Machine-learning estimates, not calculations

At the ML-estimated HSE06 level, Ag in place of one W atom paired with interstitial Cl in 2H-WS2 (space group P63/mmc) shows a binding energy (positive if they attract) (Ag_W(-2) + Cl_i(0) → Ag_W–Cl_i(-2)) of 1.5 eV.
At the estimated HSE06 level, a Mg atom occupying a Si site paired with a Cu_i interstitial in 4H-SiC (remark: shallow levels aren't counted) shows a thermodynamic charge transition level (0/-1) from the valence band of 0.77 eV.
According to surrogate HSE06, Zr on the W site beside Cu at a W site in bulk 2H-WSe2 has a binding energy evaluated at mid-gap of 0.24 eV.
According to surrogate HSE06, Te occupying one O site directly beside one Na atom in place of a host Cu atom in Cu2O (space group Pn-3m) has a stabilization energy of the pair in Na_Cu(0) + Te_O(+2) + h⁺ → Na_Cu–Te_O(+3) of 0.69 eV.
At the surrogate HSE06 level, the Au_Si-Pd_Si complex in diamond cubic Si (space group Fd-3m) (remark: shallow levels aren't counted) shows a 0/-1 level relative to the VBM of 0.6 eV.
At the surrogate HSE06 level, the C_N-Mn_Al complex in wurtzite AlN (remark: shallow levels aren't counted) shows a depth of the +5/+1 level below the CBM of 5.51 eV.
At the surrogate HSE06 level, a nearest-neighbor pair of sulfur replacing an oxygen atom and a lutetium atom occupying a hafnium site in polar orthorhombic HfO2 shows a binding energy for Lu_Hf(-1) + S_O(+6) → Lu_Hf–S_O(+5) of 1.39 eV.
According to ML-HSE06, substitutional Ta on the Zn site and one Se atom in place of a host O atom on neighbouring sites in wurtzite ZnO has a binding energy of the pair in charge state +2 of 0.07 eV.
According to ML-HSE06, P on the O sublattice and an extra Cl atom between lattice sites on neighbouring sites in tetragonal SrTiO3 (remark: shallow levels aren't counted) has a location of ε(+3/+1) above the valence band edge of 1.89 eV.
At the estimated r2SCAN level, interstitial Br diffusion in SiO2 (space group P3221) (α-quartz, charge -1) shows a hopping barrier for long-range diffusion of 0.25 eV.
According to ML-estimated HSE06, the Mn_Hf-N_O complex in Hf0.5Zr0.5O2 in hafnia's polar orthorhombic form, with Hf and Zr in alternate (001) planes has a binding energy (positive if they attract) (Fermi level at mid-gap) of 0.04 eV.
At the surrogate HSE06 level, a complex of Fe occupying one Al site and a single Cl interstitial at nearest-neighbour separation in alpha-Al2O3 (space group R-3c) (remark: shallow levels aren't counted) shows a transition level above valence band (-1/-2) of 5.06 eV.
According to ML-predicted HSE06, a C atom occupying a Ti site next to Ni on the Ti site in rutile TiO2 (space group P42/mnm) (remark: shallow levels aren't counted) has a transition level for 0/-2 relative to the VBM of 1.01 eV.
At the estimated HSE06 level, the B_La-Ge_La pair in hexagonal La2O3 shows a binding energy (positive if they attract) (B_La(+2) + Ge_La(+1) → B_La–Ge_La(+3)) of 0.67 eV.
At the surrogate r2SCAN level, B migration by the interstitial mechanism in CdTe (space group F-43m) (zinc-blende, charge -1) shows a migration energy of 0.77 eV.
At the estimated HSE06 level, a complex of F substituting for S and a single Cr interstitial at nearest-neighbour separation in bulk 2H-MoS2 shows a binding energy (positive if they attract) (F_S(-1) + Cr_i(0) → F_S–Cr_i(-1)) of 1.07 eV.
According to surrogate HSE06, Ta on the Zn site paired with a Zn vacancy carrying total charge -2 in ZnTe (zinc-blende) has an activation energy for migration of 1.64 eV.
According to ML-HSE06, F on O's site next to interstitial Cr in rock-salt MgO has a stabilization energy of the pair in F_O(+1) + Cr_i(+2) → F_O–Cr_i(+3) of -0.85 eV.
At the surrogate HSE06 level, a single P atom replacing O next to P at a site normally held by Ga in β-Ga2O3 shows a binding energy for P_Ga(+2) + P_O(+3) → P_Ga–P_O(+5) of -0.87 eV.
According to ML-predicted HSE06, a complex of Li substituting for Ce and B on the Ce sublattice at nearest-neighbour separation in cubic CeO2 has a neutral complex dissociation energy of 1.25 eV.
At the ML-estimated HSE06 level, the first-neighbour pair formed by N at a site normally held by O and B substituting for In in bixbyite In2O3 (space group Ia-3) (remark: shallow levels aren't counted) shows a ε(+3/+2) above the valence band maximum of 1.57 eV.
At the surrogate HSE06 level, substitutional Ge on the Ga site directly beside substitutional Sn on the Ga site in zinc-blende GaAs (space group F-43m) shows an association energy for Ge_Ga(+1) + Sn_Ga(+1) → Ge_Ga–Sn_Ga(+2) of -0.28 eV.
According to ML-estimated HSE06, a V_P vacancy paired with a C atom at an interstitial site in zinc-blende GaP has a E_B (neutral) of 2.72 eV.
At the estimated HSE06 level, a nearest-neighbor pair of a Be interstitial and an Al atom occupying a Zr site in monoclinic ZrO2 (space group P21/c) shows a neutral binding energy of 4.1 eV.
At the ML-HSE06 level, vacancy-mediated tungsten diffusion in Y2O3 (space group Ia-3) (bixbyite, on Y's site, paired with a vacancy of Y, charge -2) shows a migration enthalpy of 3.19 eV.
At the ML-estimated r2SCAN level, vacancy-mediated As_O (V_O partner) with charge +3 in Y3Al5O12 (space group Ia-3d) (garnet) shows a rate-limiting migration barrier of 2.01 eV.
According to surrogate HSE06, a nearest-neighbor pair of Mg replacing a Ga atom and substitutional Ca on the Ga sublattice in zinc-blende GaSb (space group F-43m) (remark: shallow levels aren't counted) has a 0/-1 level relative to the VBM of 0.05 eV.
According to surrogate HSE06, one C atom in place of a host N atom and a single F interstitial on neighbouring sites in h-BN (space group P63/mmc) has a pair binding energy at total charge 0 of 2.72 eV.
According to surrogate HSE06, vacancy-mediated silicon diffusion in Ge (space group Fd-3m) (diamond-cubic, on Ge's site, paired with a vacancy of Ge, charge 0) has a migration barrier of 1.13 eV.
At the ML-predicted HSE06 level, Sr on the Zn site next to a Co_i interstitial in zinc-blende ZnSe (remark: shallow levels aren't counted) shows a E(+2/+1) − E_VBM of 0.39 eV.
At the ML-estimated HSE06 level, W occupying one In site directly beside the Sr-on-In substitution in crystalline InGaZnO4, with Ga and Zn ordered in rows (remark: shallow levels aren't counted) shows a transition level above valence band (+2/+1) of 2.4 eV.
According to ML-estimated HSE06, the 1NN complex of Mg substituting for Al with the Cu_i defect in rhombohedral LaAlO3 has a binding energy (attraction positive) for Mg_Al(-1) + Cu_i(+3) → Mg_Al–Cu_i(+2) of 0.77 eV.